Machine-learning estimates, not calculations

monoclinic CuAl(10-1) on top of hexagonal Cd(0001) was studied in ML-estimated r2SCAN+rVV10, where its ideal work of separation (W<sub>sep</sub>) equals 1.57 J/m2.
Within ML-estimated r2SCAN+rVV10, fcc Pb(100) on top of tetragonal Ag<sub>2</sub>BaGeS<sub>4</sub>(001) (remark: this method failed a lab check: work of separation) is found to have an ideal work of separation (W<sub>sep</sub>) of 0.53 J/m2.
orthorhombic PdGe(101) on top of cubic TiNiSn(110) was studied in ML-estimated r2SCAN+rVV10 (remark: this method failed a lab check: work of separation), where its ideal work of separation (W<sub>sep</sub>) equals 2.75 J/m2.
Within ML-estimated r2SCAN+rVV10, Pm-3m LuMg(100) on R-3m SrSn2As2(0001) is found to have an ideal work of separation (W<sub>sep</sub>) of 1.83 J/m2.
Within ML-estimated r2SCAN+rVV10, tetragonal Mo<sub>3</sub>B<sub>2</sub>(201) on top of bcc Cr(110) is found to have an ideal work of separation (W<sub>sep</sub>) of 5.06 J/m2.
rock-salt ThSe(100) on top of hexagonal GaS(0001) was studied in ML-estimated r2SCAN+rVV10 (remark: this method failed a lab check: work of separation), where its ideal work of separation (W<sub>sep</sub>) equals 0.58 J/m2.
Within ML-estimated r2SCAN+rVV10, P-3m1 Ta2C(01-11) on P-6m2 TaN(11-20) is found to have an ideal work of separation (W<sub>sep</sub>) of 3.59 J/m2.
cubic Nb<sub>3</sub>Al<sub>2</sub>C(100) on top of cubic LaPb<sub>3</sub>(110) was studied in ML-estimated r2SCAN+rVV10, where its ideal work of separation (W<sub>sep</sub>) equals 2.22 J/m2.